Approximate values from a learned model for real and hypothetical materials (not first-principles results).

* Pb3MnF7 in No. 127, (221) face, from the bulk band edges: ML-HSE06 VBM depth below vacuum 6.3 eV
* LaRh4Se8 in No. 166: ML-HSE06 predicted electronic band gap 0.0 eV
* Sc8W3O22 in No. 63: ML-r²SCAN (remark: without LO-TO splitting) highest optical phonon frequency at Γ 904 1/cm
* Zn5S7O7 in No. 2: ML-r²SCAN and r²SCAN+rVV10 static relative permittivity 7
* WRu in No. 67: ML-r²SCAN plasma frequency ωp 5.7 eV
* glassy Ta2O5-La2O3 (molar ratio 55:45): ML-r²SCAN+rVV10 (remark: a learned potential made the glass) gravimetric density 7.3 g/cc
* C7H3NO4Pb in P21/c: ML-r²SCAN+rVV10 E_f -0.5 eV atom⁻¹
* Sr3Si2O7 in P21/c: ML-r²SCAN, quasi-harmonic to first order αV/3 at 300 K (r2SCAN) 10 10⁻⁶/K
* Ba0.5Sr0.5HfO3/LaInO3 heterojunction on a (001) LaYO3 substrate: an ML model of a dielectric-dependent hybrid + spin-orbit coupling (remark: this method failed a lab check) conduction band offset Ec(LaInO3) − Ec(Ba0.5Sr0.5HfO3) -0.8 eV
* Si10B10N4PdS4 in C2/c: ML-HSE06 predicted electronic band gap 0.8 eV
* Ba0.5Pb0.5ZrO3/Sr0.5Pb0.5Zr0.5Sn0.5O3 heterojunction on a (001) SrTiO3 substrate: an ML model of a dielectric-dependent hybrid + spin-orbit coupling (remark: this method failed a lab check) valence band offset Ev(Ba0.5Pb0.5ZrO3) − Ev(Sr0.5Pb0.5Zr0.5Sn0.5O3) 0.1 eV
* HfZnAsN in No. 59: ML-r²SCAN electron band mass 0.6 m₀
* Zr5Ge3O in No. 193: ML-r²SCAN αV/3 at 300 K 9 10⁻⁶/K
* Sr3YScO6 in No. 167, Sr and Y on each other's sites, charge: 0: ML-r²SCAN energy required to interchange two atoms on nearby lattice sites 1.6 eV
* Ba2Si5N8 in Pmn21, interstitial Hf: an ML model of the study of a defect (r²SCAN, against HSE06's band edges) (remark: further charges may be stable) mid-gap defect formation energy in the most favourable chemical-potential limit 5.1 eV
* Nb5Rh2Se6S2 in No. 119, (001) face: ML-r²SCAN+rVV10 E_vac − EF 5.0 eV
* InGaAs (31.25% In)/InGaP (56.25% In) heterojunction on a (001) GaSb substrate: ML-HSE06 + spin-orbit coupling (remark: this method failed a lab check) conduction band offset Ec(In0.5625Ga0.4375P) − Ec(In0.3125Ga0.6875As) 0.4 eV
* Ag3Gd2(PO4)3 in No. 15, (11-2) face, from the bulk band edges: ML-HSE06 VBM depth below vacuum 7.0 eV
* CaCu2GeSe4 in I222: ML-r²SCAN+rVV10 hole effective mass mh* 0.4 m₀
* Ba3Ga2O6 in I4/mmm, (112) surface, from the bulk band edges: ML-r²SCAN VBM depth below vacuum 3.7 eV
* PdS2(001) (Pbca) covered by TiO2(112) (I41/amd): ML-r²SCAN+rVV10 (remark: this method failed a lab check) work per unit area to separate the interface into two free surfaces 0.4 J/m2
* Sr4Ca2FeMoN7 in No. 31: ML-r²SCAN static relative permittivity 14
* Na(110) deposited on ZnO(10−10): ML-r²SCAN+rVV10 with HSE06 band edges electron Schottky barrier -0.4 eV
* lithium orthoplumbate (Li4PbO4) in No. 2: ML-r²SCAN direction-averaged phonon thermal conductivity of the isotopically pure crystal at 300 K from the Boltzmann transport equation with r2SCAN 4 W/m·K